Estimates, from a fitted model

Table 1. Selected properties of C1 Sr2. ML-estimated elastic constant c11: 57 GPa
fwiw the ML-estimated elastic constant c11 of Hf3 O26 Se1 W6 is 114 GPa
At room temperature, Zr2Ag7F15 has an ML-estimated stiffness coefficient C11 of 58 gigapascals.